Machine-learning estimates for possibly hypothetical materials (not simulated directly)

1. Y8FeGa2 (space group C2/m): ML-r2SCAN, quasi-harmonic to first order mean linear thermal expansion coefficient at 300 K from r2SCAN 11.2 10⁻⁶/K
2. Ag2InBS4 (space group I-4): ML-DFT-r2SCAN average linear thermal expansion coefficient at 300 K 7.4 10⁻⁶/K
3. BH34C24N7O5 (space group C2): ML-r2SCAN, quasi-harmonic to first order mean linear thermal expansion coefficient at 300 K from r2SCAN 23.5 10⁻⁶/K
4. Nb3Os (space group Pm-3n): ML-r2SCAN, quasi-harmonic to first order mean linear thermal expansion coefficient at 300 K from r2SCAN 5.4 10⁻⁶/K